Estimated by a model fitted to DFT

| Crystal | Theory | Remark | Result |
|---|---|---|---|
| cubic Cs₂SnCl₆(111) grown on orthorhombic CdP₂(100) | ML-estimated r2SCAN+rVV10 | - | work per unit area to separate the interface into two free surfaces 0.26 J m-2 |
| CuAu(101) bonded to Si-terminated V₃Si(111) | ML-estimated r2SCAN+rVV10 | this method has passed no lab check, and failed one on pairs that react | reversible work per unit area to separate the interface into two free surfaces 3.13 J m-2 |
| orthorhombic Ag₃PS₄(100) grown on trigonal BeF₂(101̄1) | ML-estimated r2SCAN+rVV10 | - | work per unit area to separate the interface into two free surfaces 0.44 J m-2 |
| hexagonal Ti(0001) grown on cubic CsBr(100) | ML-estimated r2SCAN+rVV10 | this method failed a lab check: work of separation | work per unit area to separate the interface into two free surfaces 0.73 J m-2 |
| tetragonal ZrAl₃(001) grown on cubic SrTl(110) | ML-estimated r2SCAN+rVV10 | - | work per unit area to separate the interface into two free surfaces 1.68 J m-2 |
| L12 Ni₃Si(100) grown on face-centered cubic Pd(100) | ML-estimated r2SCAN+rVV10 | - | work per unit area to separate the interface into two free surfaces 4.62 J m-2 |
| Li(110) bonded to W-terminated W₂B(001) | ML-estimated r2SCAN+rVV10 | this method has passed no lab check, and failed one on pairs that react | reversible work per unit area to separate the interface into two free surfaces 2.5 J m-2 |
| CuZn(110) on ZnGa2O4(001) (spinel structure) | ML-estimated r2SCAN+rVV10 | this method failed a lab check: a work of adhesion's change between two substrates | reversible work per unit area to separate the interface into two free surfaces 1.06 J m-2 |